Estimates for ideal, clean interfaces

the MoC(11-20)/PbClF(001) interface was studied in ML-estimated r²SCAN+rVV10 (remark: this method failed a lab check: work of separation), where its work of separation equals 0.72 J/m².